Re: ML-estimated Debye characteristic temperature of Ba₀.₈₅Ir₄Te₁₀.₈P₁.₂
It's 226 kelvin.